Learned estimates of DFT results for real and hypothetical materials:

[ML-r²SCAN+U] Ta₂CoZn₂O₈ (#15): bulk modulus K = 159 GPa
[ML-r2SCAN] Cu₂Al₂K₄Te₅S₃ (#5): total (electronic + ionic) dielectric constant = 10.9